Estimated by a model fitted to DFT

Calculations on tetragonal InGaAs2(001) [zincblende (100)]/monoclinic AlNbO4(001) with ML-estimated r2SCAN+rVV10 yield a work of separation of 0.49 J/m².
With ML-estimated r2SCAN+rVV10, we obtain for cubic MgPd(111)/rhombohedral RbSmO2(10-14) (remark: this method failed a lab check: work of separation) a work of separation of 0.93 J/m².